Machine-learning estimates for possibly hypothetical materials

crystal, symmetry, system, functional, result
monoclinic NaGa₂GeSe₅, Cm, at 300 K, ML-r2SCAN+rVV10, isotopically pure lattice thermal conductivity 0.88 W/(m K)
monoclinic Mg₂V₃O₈, C2/m, at 300 K, ML-r2SCAN+U, isotopically pure lattice thermal conductivity 6.7 W/(m K)
monoclinic Rb₂Mg₃Te₄, Pm, at 300 K, ML-r2SCAN+rVV10, isotopically pure lattice thermal conductivity 0.64 W/(m K)
Lu2CaSe4, Fd-3m, at 300 K, ML-r2SCAN+rVV10, isotopically pure lattice thermal conductivity 3.4 W/(m K)
triclinic La₂Lu₂SiNi₂GeO₁₂, P1, at 300 K, ML-r2SCAN+U, isotopically pure lattice thermal conductivity 2.24 W/(m K)
Ca3SnO, P43212, at 300 K, ML-DFT-r2SCAN, isotopically pure lattice thermal conductivity 2.74 W/(m K)
orthorhombic K₂CuAs, Cmcm, at 300 K, ML-r2SCAN+rVV10, isotopically pure lattice thermal conductivity 1.57 W/(m K)
triclinic GaAl₇V₂₄O₇₂, P1̄, at 300 K, ML-DFT-r2SCAN, isotopically pure lattice thermal conductivity 2.38 W/(m K)
rhombohedral Sr₃ErRhS₆, R3̄c, at 300 K, ML-DFT-r2SCAN, isotopically pure lattice thermal conductivity 2.40 W/(m K)
rhombohedral CdSnTe₂, R3m, temperature: 300, ML-r2SCAN+rVV10, mean lattice thermal conductivity with one isotope of each element at 300 K by the Boltzmann equation in r2SCAN 1.31 W/(m K)
BaSrZnSb2, Cmc21, at 300 K, ML-r2SCAN+rVV10, isotopically pure lattice thermal conductivity 1.37 W/(m K)
triclinic LiGaF₆, P1̄, at 300 K, ML-DFT-r2SCAN, isotopically pure lattice thermal conductivity 3.00 W/(m K)
rhombohedral Sr₃ErRhO₆, R3̄c, at 300 K, ML-DFT-r2SCAN, isotopically pure lattice thermal conductivity 5.7 W/(m K)
triclinic NaGdBrCl₃, P1̄, at 300 K, ML-r2SCAN+rVV10, isotopically pure lattice thermal conductivity 0.67 W/(m K)
triclinic RbAgAl₂Te₄, P1, temperature: 300, ML-DFT-r2SCAN, mean lattice thermal conductivity with one isotope of each element at 300 K by the Boltzmann equation in r2SCAN 0.43 W/(m K)
monoclinic CsKBa₄O₅, P2/m, -, ML-DFT-r2SCAN, mean lattice thermal conductivity with one isotope of each element at 300 K by the Boltzmann equation in r2SCAN 1.29 W/(m K)
ZrNi4Mo4O16, P42/mnm, at 300 K, ML-r2SCAN+U, isotopically pure lattice thermal conductivity 4.5 W/(m K)
trigonal YCu₂ScO₄, P3̄m1, -, ML-DFT-r2SCAN, mean lattice thermal conductivity with one isotope of each element at 300 K by the Boltzmann equation in r2SCAN 13.4 W/(m K)
orthorhombic Ba(NO₃)Cl, Pnma, -, ML-DFT-r2SCAN, mean lattice thermal conductivity with one isotope of each element at 300 K by the Boltzmann equation in r2SCAN 1.08 W/(m K)
monoclinic VO₂(OH)·H₂O, Pc, at 300 K, ML-DFT-r2SCAN, isotopically pure lattice thermal conductivity 4.8 W/(m K)
MgSi3As2, I-4m2, temperature: 300, ML-DFT-r2SCAN, mean lattice thermal conductivity with one isotope of each element at 300 K by the Boltzmann equation in r2SCAN 22.9 W/(m K)
Ba2Hg(BO3)2, P21/m, at 300 K, ML-r2SCAN+rVV10, isotopically pure lattice thermal conductivity 1.64 W/(m K)
rhombohedral SrMn(SO₄)₂, R3̄, at 300 K, ML-r2SCAN+U, isotopically pure lattice thermal conductivity 1.63 W/(m K)
monoclinic SrAlTaO₅, C2/c, -, ML-DFT-r2SCAN, mean lattice thermal conductivity with one isotope of each element at 300 K by the Boltzmann equation in r2SCAN 4.4 W/(m K)
Rb2Sr8Te9, R-3m, -, ML-DFT-r2SCAN, mean lattice thermal conductivity with one isotope of each element at 300 K by the Boltzmann equation in r2SCAN 3.00 W/(m K)
MgCd7N16, R-3, temperature: 300, ML-r2SCAN+rVV10, mean lattice thermal conductivity with one isotope of each element at 300 K by the Boltzmann equation in r2SCAN 3.12 W/(m K)
orthorhombic MgCoSiS₄, Pnma, at 300 K, ML-r2SCAN+U, isotopically pure lattice thermal conductivity 4.3 W/(m K)
Ba7Al2H12Cl8, Pca21, at 300 K, ML-DFT-r2SCAN, isotopically pure lattice thermal conductivity 1.07 W/(m K)
cubic Ge₃N₄, I4̄3d, at 300 K, ML-DFT-r2SCAN, isotopically pure lattice thermal conductivity 93 W/(m K)
orthorhombic Al₂In₄O₉, Pmm2, -, ML-DFT-r2SCAN, mean lattice thermal conductivity with one isotope of each element at 300 K by the Boltzmann equation in r2SCAN 7.5 W/(m K)
rhombohedral K₄La₄CeTiS₁₂, R3̄m, -, ML-DFT-r2SCAN, mean lattice thermal conductivity with one isotope of each element at 300 K by the Boltzmann equation in r2SCAN 1.50 W/(m K)
monoclinic SrI₄, C2/m, at 300 K, ML-DFT-r2SCAN, isotopically pure lattice thermal conductivity 0.44 W/(m K)